These calculated values have been blurred a little, so none is exact

{"formula": "baddeleyite-type HfO₂", "case": "In–Si defect pair (In(Hf)–Si(Hf))", "xc": "approximate HSE06 hybrid DFT", "remark": "some electrons of In_Hf–Si_Hf(-2) may be the host's own", "transition level above valence band (-1/-2) [eV]": 5.29}
{"formula": "m-ZrO₂", "case": "La–Y defect pair (La(Zr)–Y(Zr))", "xc": "approximate HSE06 hybrid DFT", "remark": "the host may rearrange around La_Zr–Y_Zr(+1); the host may rearrange around La_Zr(+1)", "binding energy (positive if they attract) (La_Zr(+1) + Y_Zr(0) → La_Zr–Y_Zr(+1)) [eV]": 0.76}
{"formula": "β-Ga2O3", "sg": "C2/m", "case": "Fe on Ga's site next to Si on Ga's site", "xc": "approximate HSE06 hybrid DFT", "binding energy (positive if they attract) (Fermi level at the conduction band's bottom) [eV]": 0.21}